Estimates, from a fitted model

Columns: ML-estimated maximum zone-centre phonon frequency [cm-1]; ML-estimated volume per atom [Å³]; ML-estimated Debye temperature θ_D [K]
SrZr(GeO3)3 911 14.4 430
As4 Cr2 Yb1 293 18.0 290
AgCIn 589 16.8 270
Rb3Na3TeW3O14 958 16.1 270
In0.093Fe0.837O (Fm-3m, cubic) 581 10.6 450
Bi4 Cl4 Fe1 253 29 140
KGeSeN 893 22 250
Gd0.8Sm0.2Ge3As3 266 22 280